Crystal, Space group, Method, Vibrational free energy (100 K) [meV/atom]
P2 Sb2 Ti1 Zn1 Zr1, No. 59, ML-r2SCAN, 31.4